Machine-learning estimates for materials that may not exist (not first-principles results)

ML-r²SCAN gives Al<sub>2</sub>Ga<sub>4</sub>Sr<sub>3</sub> in C2/m an elastic constant C<sub>44</sub> of 38.8 GPa.

ML-r2SCAN+U predicts that ordered Ba<sub>0.5</sub>Sr<sub>4</sub>Ca<sub>0.5</sub>O<sub>6</sub> in C2/m has a m*<sub>DOS</sub> (electrons) of 3.5 m₀.